Neural-network predictions for real and hypothetical materials (not calculations).

With ML-hybrid DFT (HSE06), we obtain for Te-site Fe in orthorhombic Mg1 Sc1 Se2 Te1 Tl1 (space group Cmcm) (remark: further charges may be stable) a charge-state transition level (0/+1) referenced to the VBM of 0.4 eV. With ML-hybrid DFT (HSE06), we obtain for O-site F in trigonal Ba5 O9 Pt2 (space group P321) (remark: further charges may be stable) a charge-state transition level (0/+1) referenced to the VBM of 1.6 eV. Calculations on Cu-site Mg in monoclinic Cd1 Cu2 Ge1 Se3 Te1 (space group Cm) with ML-r2SCAN+rVV10 with HSE06 band edges (remark: further charges may be stable) yield a charge-state transition level (0/+1) referenced to the VBM of 0.8 eV. Calculations on Si-site Ni in orthorhombic N2 O1 Si2 (space group Cmc2$_1$) with ML-DFT (r2SCAN) (remark: further charges may be stable) yield a charge-state transition level (0/+1) referenced to the VBM of 0.6 eV. Calculations on interstitial Sn in SrSnSiS4 (space group P21/m) with ML-r2SCAN with HSE06 band edges (remark: further charges may be stable) yield a charge-state transition level (0/+1) referenced to the VBM of 1.8 eV. With ML-r2SCAN+rVV10 with HSE06 band edges, we obtain for a S antisite on the Mg site in orthorhombic Mg1 S1 (space group Pnma) (remark: further charges may be stable) a charge-state transition level (0/+1) referenced to the VBM of 1.1 eV. Calculations on a Ga self-interstitial in monoclinic Ga2 O5 Sr2 (space group C2/m) with ML-r2SCAN with HSE06 band edges (remark: further charges may be stable) yield a charge-state transition level (0/+1) referenced to the VBM of 4.0 eV. Calculations on Ge-site N in orthorhombic Ca1 Ge1 Sr1 (space group Pnma) with ML-r2SCAN with HSE06 band edges (remark: further charges may be stable) yield a charge-state transition level (0/+1) referenced to the VBM of 0.6 eV. Calculations on a vacancy on the P sublattice in orthorhombic P4 Sr3 (space group Fdd2) with ML-hybrid DFT (HSE06) (remark: further charges may be stable) yield a charge-state transition level (0/+1) referenced to the VBM of 1.4 eV. Calculations on interstitial H in ZnInGaO4 (space group R3m) with ML-r2SCAN with HSE06 band edges (remark: further charges may be stable) yield a charge-state transition level (0/+1) referenced to the VBM of 3.0 eV. With ML-hybrid DFT (HSE06), we obtain for an interstitial H atom in monoclinic Mg2 O7 P2 (space group C2/m) (remark: further charges may be stable) a charge-state transition level (0/+1) referenced to the VBM of 4.6 eV. With ML-r2SCAN+rVV10 with HSE06 band edges, we obtain for Br-site Se in trigonal CaBr$_2$·6H$_2$O (space group P321) (remark: further charges may be stable) a charge-state transition level (0/+1) referenced to the VBM of 1.6 eV. With ML-hybrid DFT (HSE06), we obtain for Cl on S's site in ScPSe3S (space group P-1) (remark: further charges may be stable) a charge-state transition level (0/+1) referenced to the VBM of 1.1 eV. With ML-DD-RSH-CAM, we obtain for W on Ta's site in SnTa2O6 (space group C2/c) (remark: further charges may be stable) a charge-state transition level (0/+1) referenced to the VBM of 1.8 eV. Calculations on a vacancy on the O sublattice in cubic Ga6 Ge2 O9 Pt1 (space group Fm-3m) with ML-hybrid DFT (HSE06) (remark: further charges may be stable) yield a charge-state transition level (0/+1) referenced to the VBM of 2.0 eV. Calculations on an interstitial H atom in monoclinic Be2 Hg1 S3 (space group Cc) with ML-r2SCAN+rVV10 with HSE06 band edges (remark: further charges may be stable) yield a charge-state transition level (0/+1) referenced to the VBM of 2.2 eV. With ML-r2SCAN with HSE06 band edges, we obtain for a Rb self-interstitial in orthorhombic Ga3 O20 P6 Rb1 (space group C222$_1$) (remark: further charges may be stable) a charge-state transition level (0/+1) referenced to the VBM of 5.8 eV. Calculations on an interstitial H atom in monoclinic As2 O7 Ti1 (space group C2/c) with ML-r2SCAN with HSE06 band edges (remark: further charges may be stable) yield a charge-state transition level (0/+1) referenced to the VBM of 3.8 eV. Calculations on In-site Sn in orthorhombic Al4 In1 P5 (space group Imm2) with ML-r2SCAN with HSE06 band edges (remark: further charges may be stable) yield a charge-state transition level (0/+1) referenced to the VBM of 2.2 eV. Calculations on Cu-site Eu in monoclinic Cu3 Li1 O6 Sn2 (space group C2/m) with ML-hybrid DFT (HSE06) (remark: further charges may be stable) yield a charge-state transition level (0/+1) referenced to the VBM of 1.9 eV. Calculations on Te-site I in trigonal O6 Si1 Sr1 Te1 (space group P312) with ML-hybrid DFT (HSE06) (remark: further charges may be stable) yield a charge-state transition level (0/+1) referenced to the VBM of 1.9 eV. With ML-hybrid DFT (HSE06), we obtain for Ga-site Si in rhombohedral Cd1 Ga1 Sb1 Se1 (space group R3m) (remark: further charges may be stable) a charge-state transition level (0/+1) referenced to the VBM of 1.0 eV. With ML-hybrid DFT (HSE06), we obtain for interstitial In in AlInSbAs (space group Cmce) (remark: further charges may be stable) a charge-state transition level (0/+1) referenced to the VBM of 1.1 eV. With ML-r2SCAN+rVV10 with HSE06 band edges, we obtain for substitutional F in trigonal S (space group P3$_1$21) (remark: further charges may be stable) a charge-state transition level (0/+1) referenced to the VBM of 0.4 eV.